| Formula | Space group | System | Functional | Result |
|---|---|---|---|---|
| tetragonal BaSe3(100) on hexagonal Li3P(0001) | - | - | ML-r2SCAN+rVV10 with HSE06 band edges | valence offset (film less substrate) -0.94 eV |
| Cs2Na | P-3m1, trigonal | (10-11) slab | ML-r2SCAN | surface energy 0.07 J/m2 |